All values below are estimates from a machine-learned model of what the named method would give, not calculations or measurements. Some random noise has been added.

The entry for a complex of the W interstitial and the O monovacancy at nearest-neighbour separation in SnO2 records the ML-estimated HSE06 pair dissociation energy (energy needed to split the neutral pair into isolated neutral defects) as 1.5 eV.
The predicted pair stabilization energy (energy saved by combining two neutral defects into a neutral complex) for a single B atom replacing W in the first coordination shell of an adsorbed Ag atom in monolayer WSe2, using ML-estimated HSE06, is 1.7 eV.
What does ML-estimated HSE06 give for the binding energy (drop in energy from two distant neutral defects to one neutral pair) of a complex of the Se-on-As substitution and one Mg atom in place of a host In atom at nearest-neighbour separation in InGaAs2? 1.27 eV.
Entry for the 1NN complex of one H atom in place of a host O atom with the Te-on-O substitution in Y2O3 (Ia-3): ML-estimated HSE06 pair binding energy (energy of the isolated neutral defects minus that of the neutral pair) = 1.2 eV.
Entry for the nearest-neighbour pair of interstitial Hf and the O_i defect in InGaZnO4: ML-estimated HSE06 neutral binding energy (referenced to the two isolated neutral defects, positive if pairing is favoured) = 4.1 eV.
At the ML-estimated HSE06 level, the binding energy (energy released when two neutral defects form a neutral pair) for the nearest-neighbour pair of the Mo interstitial and a single Cr interstitial in CaF2 (Fm-3m) is 0.8 eV.
